ML-r2SCAN+rVV10 gives Cd2MgSe3 [Imm2] (at 300 K) a median heat-carrier lifetime of 57 ps.

ML-r2SCAN+U gives cubic Ba2 Fe1 Lu1 O6 [Fm-3m, No. 225] (at 300 K) a median heat-carrier lifetime of 15.6 ps.

ML-r2SCAN+rVV10 gives orthorhombic Ca1 Te4 Y2 [Pnma, No. 62] (at 300 K) a median heat-carrier lifetime of 12.5 ps.

ML-DFT (r2SCAN) gives Cu4TbO(LaO3)3 [P43212] (at 300 K) a median heat-carrier lifetime of 10.1 ps.

ML-r2SCAN+rVV10 gives HgZnSe2 [I-42d] (at 300 K) a median heat-carrier lifetime of 7.8 ps.

ML-DFT (r2SCAN) gives tetragonal Ga1 Si1 Tc1 [P4/nmm, No. 129] (at 300 K) a median heat-carrier lifetime of 7.0 ps.

ML-DFT (r2SCAN) gives tetragonal Ac1 In1 Li2 Se4 [I-42m, No. 121] (at 300 K) a median heat-carrier lifetime of 11.4 ps.

ML-DFT (r2SCAN) gives hexagonal Ga1 Li1 Mo2 O8 [P63/m, No. 176] (at 300 K) a median heat-carrier lifetime of 4.2 ps.

ML-r2SCAN+rVV10 predicts that orthorhombic As4 Ca3 In2 [Pnnm, No. 58] (at 300 K) has a median heat-carrier lifetime of 8.9 ps.

ML-DFT (r2SCAN) predicts that monoclinic Cd1 P5 [P21/m, No. 11] (at 300 K) has a median heat-carrier lifetime of 4.8 ps.

ML-r2SCAN+rVV10 gives AuSc3O6 [P-1] (at 300 K) a median heat-carrier lifetime of 11.3 ps.

ML-DFT (r2SCAN) predicts that tetragonal As1 Li1 Pb1 S4 [I41/acd, No. 142] (at 300 K) has a median heat-carrier lifetime of 11.0 ps.